Machine-learning estimates, not calculations

Formula  Theory  Remark  Separation work [J m⁻²]
β-Co(100) deposited on Ca<sub>4</sub>As<sub>2</sub>O(103)  ML-estimated r2SCAN+rVV10  this method failed a lab check: work of separation  2.2
LaZn(110) deposited on CeO<sub>2</sub>(110)  ML-estimated r2SCAN+rVV10  this method failed a lab check: work of separation  2.8
Er(0001) deposited on Au(111)  ML-estimated r2SCAN+rVV10  -  3.6
La<sub>10</sub>Si<sub>8</sub>O<sub>3</sub>(10-10) deposited on In(110)  ML-estimated r2SCAN+rVV10  -  1.6